Q: What does ML-r2SCAN+rVV10 give for AuMgRbSe₂ (Cmme, No. 67)?
A: The ΔEf is -1.09 eV per atom.

Task: estimate the ML-r²SCAN result for GaCuCoTa (F4̄3m, No. 216) (remark: without LO-TO splitting).
Answer: maximum zone-center phonon frequency (no LO-TO splitting) 239 cm⁻¹